At the ML-HSE06 level, Y3AgCuAuS6 in Cm, no. 8 shows an estimated bandgap energy of 2.25 eV.
At the ML-r²SCAN level, CsSrSiO3(OH) in P21 shows an effective hole mass of 6.7 mₑ.
According to ML-HSE06, erbium replacing cadmium in Cd3ZnO4 in Pmn2_1, no. 31 (remark: further charges may be stable; 4f levels left out) has a trap level E_t − E_v (+1/0) of 1.25 eV.
At the ML-r²SCAN level, a Pb3Ga/a-SiO2 stack (remark: a learned potential made the glass) shows an unrelaxed interfacial separation energy per unit area of 0.04 J m-2.
At the ML-r²SCAN level, NiSc24Se24S23 in Pna2_1, no. 33 (at 300 K) shows a κ_lat without phonon-isotope scattering of 1.67 W/m·K.
At the ML-r²SCAN+rVV10 with HSE06 band edges level, Pm-3m Ni3Ge(111) deposited on Cm InGa3N4(010) [wurtzite (11-20)] (remark: this method failed a lab check) shows an E_c − E_F at the interface of 0.49 eV.
At the ML-r²SCAN with HSE06 band edges level, a native germanium interstitial in barium germanate in Pmc2_1, no. 26 (remark: further charges may be stable) shows a trap level E_t − E_v (+1/0) of 3.85 eV.
According to ML-r²SCAN, Ta4Ti15Si5Sb8 in Pm, no. 6 has a modulus of rigidity of 71 GPa.
At the ML-HSE06+D3 level, Mo3Te2Se4 in P3m1, no. 156 shows an estimated bandgap energy of 0.82 eV.
According to ML-r²SCAN+rVV10, Fm-3m NaCl(100) on R-3c TeO3(12-32) (remark: this method failed a lab check) has a work of separation of 0.69 J m-2.
At the ML-HSE06 + SOC level, CdSe/Mg0.5Zn0.5Se on a (001) InP substrate (remark: this method failed a lab check) shows a band offset VBM(CdSe) − VBM(Zn0.5Mg0.5Se) of 0.44 eV.
According to ML-PBEsol, Ba13Cr5Se12 in I-4m2, no. 119 has a formation enthalpy of -1.39 eV/atom.
According to ML-r²SCAN with HSE06 band edges, bromine replacing oxygen in RbOH·H2O in Cmc2_1, no. 36 (in the growth that favours it most) (remark: further charges may be stable) has a defect formation energy with E_F halfway between the VBM and CBM of 1.42 eV.
At the ML-r²SCAN with HSE06 band edges level, Mg on In's site in BaIn2O4 in P21/m (remark: further charges may be stable) shows a trap level E_t − E_v (0/−1) of 0.98 eV.
At the ML-r²SCAN+rVV10 level, monolayer TiS3 on TiTe2 shows an unrelaxed separation energy per unit area of 0.29 J m-2.
At the ML-r²SCAN level, MgTaNbO6 in Cm shows a compression modulus of 147 GPa.
At the ML-HSE06 level, dicalcium silicate in P-42m, no. 111 shows an estimated bandgap energy of 5.29 eV.
At the ML-r²SCAN level, La2Ir2Ga in Immm, no. 71 shows a modulus of rigidity of 24.5 GPa.
According to ML-r²SCAN+rVV10, CsNaPtAs2 in Cmcm, no. 63 has an effective hole mass of 0.49 mₑ.
According to ML-r²SCAN with HSE06 band edges, a native calcium interstitial in Ca6CdPbSe2S6 in Cm, no. 8 (in the growth that favours it most) (remark: further charges may be stable) has a defect formation energy with E_F halfway between the VBM and CBM of 3.58 eV.
At the ML-r²SCAN+rVV10 with HSE06 band edges level, the sulfur vacancy in Ag2CdSnSeS3 in Cm, no. 8 (in the growth that favours it most) (remark: further charges may be stable) shows a defect formation energy with E_F halfway between the VBM and CBM of 1.53 eV.
At the ML-HSE06 + SOC level, In0.125Ga0.875As0.875P0.125/Ga0.8125Al0.1875As on a (110) Ge substrate (remark: this method failed a lab check) shows a band offset CBM(Al0.1875Ga0.8125As) − CBM(In0.125Ga0.875As0.875P0.125) of 0.18 eV.
At the ML-r²SCAN level, Ra2MgSe2F2 in I4_1/amd, no. 141 shows an average electron effective mass of 0.36 mₑ.
At the ML-LDA level, the (130) face of TiGaSi in C2/c, no. 15 shows an electron work function of 4.38 eV.